Approximate values: calculated results with some random noise added.

For I in an hcp Co matrix (T = 700 K), approximate r2SCAN gives the free energy of grain boundary segregation as about -0.41 eV.
Approximate r2SCAN+rVV10 with HSE06 band edges ΔE_v (MnTiO3 relative to HfO2) for MnTiO3 (01-12) on HfO2 (011) [Pbca]: about 1.21 eV.
For a system consisting of a complex of the F interstitial and Hf on the Zr site in monoclinic zirconium(IV) oxide (remark: Hf_Zr–F_i can rearrange into a lower defect; the host may rearrange around F_i(0); F_i can rearrange into a lower defect), the approximate HSE06 binding energy (neutral defects, energy released on pairing) is 0.2 eV.
Entry for a complex of Si on the Hf site and Mg on the Hf site in monoclinic hafnium(IV) oxide (remark: some electrons of Mg_Hf–Si_Hf(-3) may be the host's own): approximate r2SCAN (2−/3−) level relative to the valence band maximum = about 4.3 eV.
The short answer is that the approximate r2SCAN relative energy E_rel on a lattice site in the 1st atomic plane of Si (main interface site taken as zero) for substitutional Sb on Ge or Si sites at the Si0.75Ge0.25/Si(110) interface (at a coverage of 1.19 × 10¹⁴ atoms cm⁻²) (remark: the alloy is an ordered stand-in) is about 0.0 eV.
The table lists the approximate r2SCAN+rVV10 with HSE06 band edges ΔE_c (Mo0.25W0.75Se2 relative to HfSe2) for a bilayer with MoxW1−xSe2 (x = 0.25) on top of HfSe2 as about 0.72 eV.
The table lists the approximate HSE06 + SOC ΔE_v (In0.125Al0.375Ga0.5N relative to GaN) for an In0.125Al0.375Ga0.5N/GaN heterostructure grown on GaN(10−10) (remark: this method failed a lab check: barrier for holes) as -0.1 eV.
For a system consisting of Cs2Se3 (110) on Sb2TeSe2 (0001), the approximate r2SCAN+rVV10 with HSE06 band edges ΔE_v (Cs2Se3 relative to Sb2TeSe2) is 0.49 eV.
When PbBi2Te4 on WS2 (remark: this method failed a lab check: barrier for holes) is treated with approximate r2SCAN+rVV10 with HSE06 band edges, the ΔE_v (WS2 relative to PbBi2Te4) is -0.4 eV.
Checked the approximate HSE06 (0 0 1) in-plane migration barrier for Ni migration by the interstitial mechanism in SiC (P63mc, 4H, charge 0) and got about 2.0 eV.
